Surrogate-model predictions

formula, theory, work of separation (WoS) [J/m^2]
PdCu3 (110) [Pm-3m]/LuIr2 (110) [Fd-3m] stack, estimated r²SCAN+rVV10, 4.4